| formula | symmetry | theory | result |
|---|---|---|---|
| Ni2Ag4GePd2 | Pm, no. 6 | ML-r²SCAN+rVV10 | predicted band-gap energy 0.00 eV |
| SrCa2Al6Br16Cl8 | Cc | ML-r²SCAN+rVV10 | hole mass 14.1 m0 |